compound; symmetry; case; functional; remark; result
BaInGe2S6; C2/c; -; ML-r2SCAN+rVV10; -; luminous transmittance of a 10 nm thick film 81 %
SrCuCl6; R-3m; -; ML-r2SCAN; -; logarithmic volume derivative of the magnetic moment 0.3
ScNb3Zn2GaW5Au; Amm2; -; ML-r2SCAN; -; volume-normalised absorption cross-section of a small spherical particle in water over 700–1350 nm 3.7 μm²/μm³
Zr3Pt3CuSi2; P-62m; -; ML-r2SCAN; -; Ranganathan–Ostoja-Starzewski anisotropy index 0.3
manganese thiogallate; P21212; -; ML-r2SCAN; -; paramagnetic Curie–Weiss temperature -111 K
Sc3RhPd2Sn3; P-62m; -; ML-r2SCAN; -; average imaginary part of the interband relative permittivity (800–2500 nm) 14
BaFe2O5; Pmmn; -; ML-r2SCAN+U and HSE06; -; wavenumber of the highest-lying longitudinal polar phonon 773 cm-1
YMg2In3; Pm; -; ML-r2SCAN; -; smallest principal Drude plasma energy ħω_p 4.0 eV
ZnGa2SiAs4; I-42m; selenium-on-arsenic substitution; ML-DD-RSH-CAM; further charges may be stable; transition level ε(0/−) measured down from the CBM 0.0 eV
RhCu2Zn; P4/mmm; -; ML-r2SCAN; -; density of states at the Fermi energy 0.47 per eV per atom
Mn2YZn; P4/mmm; -; ML-r2SCAN; -; reflectivity for light of wavelength 550 nm 51 %
Li4ZrO4; P42/n; -; ML-r2SCAN; -; arithmetic mean of the phonon frequencies 398 cm-1
Ti12Al3GaRh8; P-1; -; ML-r2SCAN; -; total DOS at the Fermi energy 0.52 per eV per atom
NiBiSn; Pmn21; -; ML-r2SCAN; -; total DOS at the Fermi energy 0.40 per eV per atom
AgLuS2; R-3m; -; ML-r2SCAN+rVV10; -; C12 34 GPa
MnMoBa; P-6m2; -; ML-r2SCAN; -; maximum spin moment within an atomic sphere 3.3 Bohr magnetons